A machine-learned model estimated all of the following values to approximate the stated functional; they are not calculations or measurements. Some random noise has been added.

For a single O interstitial held at the In2V cluster in silicon, the interstitial trapping energy (energy before capture minus energy after, neutral charge states throughout) expected from estimated HSE06 is about 1.7 eV.
According to estimated HSE06, the binding energy for W occupying one Ge site paired with interstitial Li at nearest-neighbour distance in Ge (Fd-3m) (remark: all defects neutral) equals 1.6 eV.
Here the stepwise interstitial binding energy for the vanadium interstitial added to a vacancy decorated with one Be on adjacent substitutional sites in Si (Fd-3m) (remark: all defects neutral) is given by estimated HSE06 as 3.3 eV.
Result for one Ag atom in place of a host Ge atom directly beside interstitial vanadium in SiGe, estimated HSE06 level, defect binding energy (pair and separate parts all uncharged, positive means bound): 1.8 eV.
Modelling a complex of one vacancy and one Zn on adjoining lattice sites in germanium after capturing interstitial Pt with estimated HSE06, one finds that the attachment energy (one extra neutral interstitial joining a neutral cluster, positive if bound) is about 3.8 eV.
Evaluating the total cluster binding energy for the vacancy-centred Ga2As2V cluster in germanium (remark: all defects neutral) with estimated HSE06 gives 3.7 eV.
We consider SiGe with substitutional Co on the Ge site sitting right next to La on the Si sublattice, for which the estimated HSE06 defect-pair binding energy (all species neutral, positive for attraction) is 2.3 eV.
This section concerns Ni on the Si sublattice and Re occupying one Ge site on neighbouring sites in SiGe, whose defect binding energy (pair and separate parts all uncharged, positive means bound) in estimated HSE06 is 0.9 eV.
Checked the estimated HSE06 binding energy (drop in energy from two distant neutral defects to one neutral pair) for a defect pair in Si (Fd-3m) with a single Sc atom replacing Si next to a vacant lattice site and got 3.5 eV.
What does estimated HSE06 give for the pair binding energy (neutral charge states, negative if unbound) of a substitutional Mn atom immediately neighbouring one H atom in an interstitial position in germanium? 2.2 eV.
The estimated HSE06 functional places the interstitial trapping energy for a vacant site bordered by four Zn in substitutional positions in Si (Fd-3m) after capturing an interstitial Pt atom (remark: all defects neutral) at 2.77 eV.
